- CdZnMgSb$_{2}$ (space group P3m1), T/K = 300: ML-DFT-r2SCAN thermal-conductivity-weighted median phonon group velocity 1.7 km s⁻¹
- Ba3CaS4 (space group I-4), at 300 K: ML-r2SCAN+rVV10 thermal-conductivity-weighted median phonon group velocity 2.2 km s⁻¹
- Mo$_{2}$AcCsS$_{8}$ (space group R$\bar{3}$c), T/K = 300: ML-DFT-r2SCAN thermal-conductivity-weighted median phonon group velocity 1.4 km s⁻¹
- MgCd3O4 (space group P-43m), at 300 K: ML-DFT-r2SCAN thermal-conductivity-weighted median phonon group velocity 2.2 km s⁻¹
- P$_{3}$N$_{3}$Cl$_{3}$F$_{3}$ (space group Cmc2$_{1}$), T/K = 300: ML-r2SCAN+rVV10 thermal-conductivity-weighted median phonon group velocity 2.2 km s⁻¹
- NaZnAs (space group P-6m2), at 300 K: ML-r2SCAN+rVV10 thermal-conductivity-weighted median phonon group velocity 2.5 km s⁻¹
- Cr$_{2}$CoSe$_{3}$S (space group Cm), T/K = 300: ML-DFT-r2SCAN thermal-conductivity-weighted median phonon group velocity 2.5 km s⁻¹
- Ca2CuTeO6 (space group I4/m), at 300 K: ML-DFT-r2SCAN thermal-conductivity-weighted median phonon group velocity 3.2 km s⁻¹